README: all listed values are machine-learned estimates of what the stated method would give and should not be cited as calculations or measurements. Some random noise has been added.

Based on surrogate HSE06, the binding energy (cost of moving the two defects far apart, all species neutral) for a defect pair in bulk 2H-WS2 with the Au_i defect next to Sb on the S sublattice is estimated at about 0.7 eV.
Estimated pairing energy (isolated neutral defects minus neutral pair, positive if bound) for GeO2 (P42/mnm) with substitutional Cr on the Ge site sitting right next to a single Cd atom replacing Ge (surrogate HSE06): 1.80 eV.
In the case of orthorhombic Si2N2O containing C occupying one O site and Y at a site normally held by Si as nearest neighbours, the complex binding energy (sum of the two neutral formation energies minus that of the neutral pair) from surrogate HSE06 is 1.5 eV.
This section concerns the 1NN complex of the Zn vacancy with a single Sb atom replacing Zn in InGaZnO4 (P2/m), whose binding energy (drop in energy from two distant neutral defects to one neutral pair) in surrogate HSE06 is 5.29 eV.
The surrogate HSE06 value of the binding energy (cost of moving the two defects far apart, all species neutral) for La occupying one C site and Mn substituting for C side by side in diamond is 3.00 eV.
